Formula & Space group & Theory & Result \\
\hline
orthorhombic Cu4 Ni1 O12 Si2 W1 & I212121, orthorhombic & ML-HSE06, on the structure from r2SCAN+U & high-frequency dielectric constant (HSE06) 3.88 \\
Mg5V3O13 & P63/m & ML-r2SCAN and HSE06 & electronic contribution to the dielectric constant 3.25 \\
hexagonal Ga1 Gd3 Mg1 S7 & P63, hexagonal & ML-r2SCAN and HSE06 & electronic contribution to the dielectric constant 6.08 \\
cubic Ba1 K1 O6 Pr1 W1 & F-43m, cubic & ML-HSE06, on the structure from r2SCAN & high-frequency dielectric constant (HSE06) 4.08 \\
trigonal Cd1 Mg1 Te2 & P3m1, trigonal & ML-HSE & electronic contribution to the dielectric constant 5.94 \\
orthorhombic Au1 S1 Se2 Sr1 Y1 & Cmcm, orthorhombic & ML-r2SCAN and r2SCAN+rVV10 & electronic contribution to the dielectric constant 7.29 \\
LiVO3 & Cc & ML-r²SCAN & ion-clamped dielectric constant (r²SCAN) 3.15 \\
CaCo2O4 & Cmcm & ML-PBE0 & electronic contribution to the dielectric constant 5.88 \\
tetragonal sodium tetrathioarsenate (Na3AsS4) & P-421c, tetragonal & ML-r²SCAN & electronic contribution to the dielectric constant 4.16 \\
orthorhombic F5 Hf1 Rb1 & Cmce, orthorhombic & ML-HSE & electronic contribution to the dielectric constant 2.20 \\
rhombohedral aluminium triazide (Al(N3)3) & R-3m, rhombohedral & ML-r²SCAN & ion-clamped dielectric constant (r²SCAN) 2.46 \\
tetragonal Cr1 Ni1 O6 Te1 & P42nm, tetragonal & ML-HSE & electronic contribution to the dielectric constant 5.48 \\